Surrogate-model predictions

I4/mcm Ta2Ni(110) on I4mm Pb2ZrTiO6(110) [perovskite (100)] was studied in surrogate r²SCAN+rVV10 (remark: this method failed a lab check: work of separation), where its work of separation equals 3.25 J/m². Within surrogate r²SCAN+rVV10, the trigonal Sb2Te(0001)/cubic Nb(100) interface is found to have a work of separation of 2.82 J/m². the cubic PrHg(111)/cubic Ca3BiN(110) interface was studied in surrogate r²SCAN+rVV10 (remark: this method failed a lab check: work of separation), where its work of separation equals 1.6 J/m². the trigonal Ta2C(01-11)/orthorhombic IrSi(011) interface was studied in surrogate r²SCAN+rVV10, where its work of separation equals 3.62 J/m². Within surrogate r²SCAN+rVV10, the tetragonal In(101)/orthorhombic BaSiO3(001) interface (remark: this method failed a lab check: work of separation) is found to have a work of separation of 0.56 J/m². Ti(0001) on LiTaO3(10−10) (lithium niobate structure) was studied in surrogate r²SCAN+rVV10 (remark: this method failed a lab check: a work of adhesion's change between two substrates), where its work of separation equals 2.76 J/m². the hexagonal WC(10-10)/cubic Co2FeAl(111) interface was studied in surrogate r²SCAN+rVV10, where its work of separation equals 4.62 J/m². the cubic LaMg3(100)/trigonal Ge2Sb2Te5(0001) interface was studied in surrogate r²SCAN+rVV10 (remark: this method failed a lab check: work of separation), where its work of separation equals 1.88 J/m². Within surrogate r²SCAN+rVV10, the orthorhombic BaCl2(100)/cubic ScN(100) interface is found to have a work of separation of 0.36 J/m². Pm-3m YMg(100) on Fm-3m DyH2(111) was studied in surrogate r²SCAN+rVV10, where its work of separation equals 1.49 J/m². Within surrogate r²SCAN+rVV10, Fm-3m La(100) on Pnma NiGe(011) is found to have a work of separation of 2.93 J/m². R-3m BaTiF6(11-20) on Fm-3m Mg2Sn(111) was studied in surrogate r²SCAN+rVV10, where its work of separation equals 0.64 J/m². Within surrogate r²SCAN+rVV10, the RuB2(210) (ruthenium diboride structure)/CoAl(110) interface (remark: this method has passed no lab check, and failed one on pairs that react) is found to have a work of separation of 3.7 J/m². Pm-3m ScRh3(100) on Cmc21 K2Se3(110) was studied in surrogate r²SCAN+rVV10 (remark: this method failed a lab check: work of separation), where its work of separation equals 2.05 J/m². Within surrogate r²SCAN+rVV10, the hexagonal Ti2GaC(0001)/hexagonal Ho(10-11) interface is found to have a work of separation of 3.19 J/m². Within surrogate r²SCAN+rVV10, the tetragonal Ta2B(001)/tetragonal NdOBr(001) interface (remark: this method failed a lab check: work of separation) is found to have a work of separation of 0.71 J/m². Within surrogate r²SCAN+rVV10, F-43m GaAs(100) on Pbca PdSe2(001) is found to have a work of separation of 0.57 J/m². Within surrogate r²SCAN+rVV10, the hexagonal Mn5Ge3(10-10)/hexagonal Nb3Se4(10-10) interface is found to have a work of separation of 1.43 J/m². the tetragonal ZnF2(101)/orthorhombic BaSiO3(001) interface was studied in surrogate r²SCAN+rVV10, where its work of separation equals 1.04 J/m². Within surrogate r²SCAN+rVV10, P63/mmc Ru(10-10) on Pm-3m ScAl3(110) is found to have a work of separation of 4.09 J/m². Within surrogate r²SCAN+rVV10, the hexagonal GaN(10-10)/cubic AlAs(110) interface is found to have a work of separation of 1.41 J/m². Within surrogate r²SCAN+rVV10, the cubic CsCl(110)/tetragonal ZnGa2Te4(100) interface is found to have a work of separation of 0.18 J/m². the hexagonal Ti5Si3(10-10)/rhombohedral InF3(10-14) interface was studied in surrogate r²SCAN+rVV10 (remark: this method failed a lab check: work of separation), where its work of separation equals 3.39 J/m². the cubic TiIr3(110)/orthorhombic Ca3SiO(001) interface was studied in surrogate r²SCAN+rVV10 (remark: this method failed a lab check: work of separation), where its work of separation equals 2.71 J/m². the tetragonal TiGa3(112)/orthorhombic BiGaO3(001) interface was studied in surrogate r²SCAN+rVV10 (remark: this method failed a lab check: work of separation), where its work of separation equals 1.45 J/m². Within surrogate r²SCAN+rVV10, the cubic ScPt(110)/monoclinic Pt5Se4(001) interface is found to have a work of separation of 2.4 J/m². the tetragonal TiAl(110)/orthorhombic TiGe2(111) interface was studied in surrogate r²SCAN+rVV10, where its work of separation equals 2.7 J/m². Pm-3m TlCl(110) on P-3m1 BaMg2P2(0001) was studied in surrogate r²SCAN+rVV10, where its work of separation equals 0.71 J/m². Within surrogate r²SCAN+rVV10, the rhombohedral Ni3C(01-12)/orthorhombic InI(010) interface (remark: this method failed a lab check: work of separation) is found to have a work of separation of 2.07 J/m². the hexagonal AuSn(0001)/tetragonal Nb5Te4(100) interface was studied in surrogate r²SCAN+rVV10, where its work of separation equals 1.09 J/m². the orthorhombic Pt2Ge3(001)/orthorhombic ZrPtGe(001) interface was studied in surrogate r²SCAN+rVV10, where its work of separation equals 2.59 J/m². the rhombohedral Sr3V2O8(0001)/trigonal BaMg2Bi2(0001) interface was studied in surrogate r²SCAN+rVV10, where its work of separation equals 0.77 J/m².